Rough figures, taken from calculations and perturbed at random

Q: What does approximate HSE06 give for interstitial Li atoms with charge +1 in zinc-blende ZnS?
A: The kinetic barrier to long-range diffusion (in all three dimensions) is 0.59 eV.

Q: What does approximate r2SCAN give for Al atom at an interstitial site in the +1 charge state in silicon?
A: The kinetic barrier to long-range diffusion (at least along [1 0 -1]) is 1.62 eV.

Q: What does approximate r2SCAN give for Au migration by the interstitial mechanism in GaP [F-43m] (zinc-blende, charge +1)?
A: The migration energy (in all three dimensions) is 0.52 eV.

Task: estimate the approximate HSE06 result for the +2 state of Mn_int in zinc-blende ZnSe (unpaired electrons: 5).
Answer: long-range migration barrier (in all three dimensions) 0.35 eV

Task: estimate the approximate r2SCAN result for migration of interstitial beryllium in InGaAs2 [P-4m2] (ordered zinc-blende, charge +2).
Answer: energy barrier for diffusion (excluding formation) (within the (0 0 1) plane) 0.82 eV

Q: What does approximate HSE06 give for interstitially diffusing Cl carrying total charge +1 in LiTaO3 [R3c] (rhombohedral)?
A: The kinetic barrier to long-range diffusion (in all three dimensions) is 1.11 eV.

Q: What does approximate r2SCAN give for Ag_Pt + V_Pt complex in Pt (fcc)?
A: The migration energy (in all three dimensions) is 1 eV.

Q: What does approximate r2SCAN give for B-site Si with an adjacent B vacancy carrying total charge -2 in BAs [F-43m] (zinc-blende)?
A: The migration barrier (in all three dimensions) is 3.85 eV.

Q: What does approximate r2SCAN give for Cu migration by the interstitial mechanism in Sc2O3 [Ia-3] (bixbyite, charge +2, unpaired electrons: 1)?
A: The diffusion barrier (in all three dimensions) is 0.49 eV.

Task: estimate the approximate r2SCAN result for Ga migration by the interstitial mechanism in SiC [F-43m] (3C, charge +3).
Answer: migration enthalpy (in all three dimensions) 2.9 eV

Task: estimate the approximate r2SCAN result for W in interstitial configuration [+6] in bixbyite In2O3 (remark: r2SCAN's barrier changed by -1.14 eV from the smaller supercell to the larger, so it may not be converged in the cell's size; In r2SCAN a form with the displaced host atom further from the guest, or the host further rearranged, lies up to 1.2 eV below the lowest compact form).
Answer: long-range migration barrier (in all three dimensions) 1.96 eV

Task: estimate the approximate HSE06 result for the Ga_Y-V_Y pair [-3] in YOF [R-3m] (rhombohedral).
Answer: rate-limiting migration barrier (within the (0 0 1) plane) 3.72 eV